formula; symmetry; functional; real refractive index (589 nm)
Tb3GdAgAs9S20; P43212; ML-r2SCAN+rVV10 shifted to the HSE06 gap; 3.1
Sb2Si3S6; I-43m; ML-r2SCAN+rVV10 shifted to the HSE06 gap; 3.0
YAgSnS3; C2/m; ML-r2SCAN shifted to the HSE06 gap; 3.5
SrSbF5; Pbcm; ML-r2SCAN shifted to the HSE06 gap; 1.6
Na2HgPd2O6; C2/m; ML-r2SCAN shifted to the HSE06 gap; 2.7
BaLaCuSe3; Pnma; ML-r2SCAN+rVV10 shifted to the HSE06 gap; 2.8
Rb10Tl3AsCl18O6; P4/nmm; ML-r2SCAN shifted to the HSE06 gap + SOC; 1.8
Ca10Sb6MoO21; I-42m; ML-r2SCAN shifted to the HSE06 gap; 2.2
Rb3NaP23H32O14; P-1; ML-r2SCAN+rVV10 shifted to the HSE06 gap; 1.9
ZnAl2SnO6; R3; ML-r2SCAN shifted to the HSE06 gap; 1.9
Cr2H4N2O4; P-1; ML-r2SCAN+rVV10 shifted to the HSE06 gap; 2.0
Mn2CeF8; C2/m; ML-r2SCAN+rVV10 shifted to the HSE06 gap; 2.0
Ba4Sr2Nb3Al3O18; C2/m; ML-r2SCAN shifted to the HSE06 gap; 2.1
Lu2CBr2; P-1; ML-r2SCAN+rVV10 shifted to the HSE06 gap; 2.8
C17H12Mn2O4; P21/m; ML-r2SCAN+rVV10 shifted to the HSE06 gap; 1.9
TlRuBr5; C2/c; ML-r2SCAN shifted to the HSE06 gap; 2.7